These calculated values have been blurred a little, so none is exact

When the Mg_La-V_La pair carrying total charge -4 in La2O3 (space group P-3m1) (hexagonal) is calculated with approximate r2SCAN (remark: The guest and the vacancy have formal charges of one sign, so they may repel, and be kept together only by the definition), the long-range migration barrier (within the (0 0 1) plane) is 1.69 eV.